ML estimates for known or invented materials (not simulated directly):

SrLiMn2S4 (space group P-1)
functional: ML-HSE
estimated band gap: 1.25 eV

K2Ge2Se2O7 (space group P-1, No. 2)
functional: ML-HSE
estimated band gap: 4.84 eV

Sr4GdRe2Te12 (space group R-3m, No. 166)
functional: ML-HSE
estimated band gap: 0.00 eV

RaGa2SiSe6 (space group P1, No. 1)
functional: ML-HSE
estimated band gap: 3.13 eV

Mg3BeSe4 (space group P1, No. 1)
functional: ML-HSE
estimated band gap: 3.84 eV

Be2Ge3CN4 (space group P21, No. 4)
functional: ML-evGW0
estimated band gap: 4.92 eV

Si2Sb6Se11S2 (space group R3m, No. 160)
functional: ML-HSE
estimated band gap: 1.14 eV

SrCd2At4I2 (space group Pmc21, No. 26)
functional: ML-GW (G0W0 from r2SCAN)
estimated band gap: 2.99 eV

Ag4LuO2F3 (space group R-3m)
functional: ML-GW (G0W0 from HSE06)
estimated band gap: 2.45 eV

HgZn4Te5 (space group R3m, No. 160)
functional: ML-HSE
estimated band gap: 1.44 eV

Ag3SeS (space group P-1, No. 2)
functional: ML-HSE
estimated band gap: 0.00 eV

BaSrGaSbO6 (space group F-43m)
functional: ML-HSE
estimated band gap: 2.45 eV

Sc2NiSn2 (space group C2/m, No. 12)
functional: ML-HSE
estimated band gap: 0.00 eV

Y5Ge6Ir3Au2 (space group Pmmm, No. 47)
functional: ML-HSE
estimated band gap: 0.00 eV

Ba2Sr3O5 (space group R-3m, No. 166)
functional: ML-GW (G0W0 from HSE06)
estimated band gap: 5.12 eV

Mg3Be21Pd14Au5N14 (space group Cmcm)
functional: ML-HSE
estimated band gap: 0.00 eV